Please note that all values here are machine-learned estimates of the indicated method's results, not actual calculations or measurements. Some random noise has been added.

For a system consisting of the nearest-neighbour pair of an interstitial Ni atom and Co at a site normally held by Si in SiGe, ordered as zinc blende (the real alloy is random), the estimated HSE06 neutral-pair binding energy is 1.6 eV.
Our estimated HSE06 estimate of the complex binding energy (sum of the two neutral formation energies minus that of the neutral pair) for a defect pair in SiGe, ordered as zinc blende (the real alloy is random) with one Au atom in an interstitial position next to a single Zn atom replacing Si is 1.5 eV.
Checked the estimated HSE06 total binding energy for the vacancy-dopant cluster SSb3V in Si (Fd-3m) (remark: all defects neutral) and got 7.8 eV.
Within the estimated HSE06 approximation, the neutral complex binding energy for the Bi-on-Si substitution and Fe at a site normally held by Ge side by side in SiGe, ordered as zinc blende (the real alloy is random) takes the value about 1.86 eV.
The estimated HSE06 number for the attachment energy (one extra neutral interstitial joining a neutral cluster, positive if bound) of the defect in silicon made by adding an extra F atom between lattice sites to a cluster of three S substituted next to a vacancy is 2.92 eV.
Here the capture energy (drop in energy on adding one neutral interstitial to the neutral cluster) for the H_i defect added to a dopant-vacancy complex of composition SeV in silicon is given by estimated HSE06 as 2.7 eV.
Note that the estimated HSE06 interstitial-to-cluster binding energy for the defect in germanium made by adding the Mo interstitial to the dopant-decorated vacancy Bi4V (remark: all defects neutral) is about 0.5 eV.
We consider an interstitial Cl atom and H on a host lattice site side by side in silicon, for which the estimated HSE06 complex binding energy (sum of the two neutral formation energies minus that of the neutral pair) is 2.94 eV.
Our estimated HSE06 estimate of the defect binding energy (pair and separate parts all uncharged, positive means bound) for the 1NN complex of an extra Na atom between lattice sites with the W-on-Ge substitution in germanium is 1.2 eV.
The pairing energy (isolated neutral defects minus neutral pair, positive if bound) for a single Sb atom replacing Ge next to Mn occupying one Si site in SiGe, ordered as zinc blende (the real alloy is random), according to estimated HSE06, is 1.5 eV.
The estimated HSE06 functional places the neutral-state binding energy for Fe at an interstitial site and Ca on a host lattice site side by side in Ge (Fd-3m) at 2.0 eV.
The estimated HSE06 value of the attachment energy (one extra neutral interstitial joining a neutral cluster, positive if bound) for the S interstitial added to a monovacancy with two B substituted in its first shell in silicon is about 5.45 eV.
With estimated HSE06, the binding energy (cost of moving the two defects far apart, all species neutral) for a single Co atom replacing Ge and a single Ag interstitial on neighbouring sites in SiGe (F-43m) is 1.86 eV.
With the estimated HSE06 functional, the pair dissociation energy (energy needed to split the neutral pair into isolated neutral defects) for a pair of adjacent defects in germanium comprising the Ni_Ge substitutional defect and the Hf interstitial works out to 2.3 eV.
The estimated HSE06 functional places the incremental interstitial binding energy for the vanadium interstitial held at a monovacancy with two Be substituted in its first shell in germanium (remark: all defects neutral) at 2.43 eV.
The estimated HSE06 result for the pair binding strength (energy by which the neutral pair lies below its separate neutral constituents) of Bi on the Si sublattice adjacent to the N-on-Si substitution in silicon is about 2.0 eV.
